These calculated values have been blurred a little, so none is exact

With approximate HSE06, we obtain for the Ga–Mg complex (Ga_Al–Mg_Al) in α-Al₂O₃ (R3̄c) an Eb for neutral defects (positive if bound) of -0.57 eV.

With approximate HSE06, we obtain for the W–vacancy complex (W_Hf–v_Hf) in monoclinic HfO₂ (P2₁/c) (remark: W_Hf–v_Hf(-4) may not be converged; W_Hf–v_Hf can rearrange into a lower defect) an E_CBM - E(4−/3−) of 1.32 eV.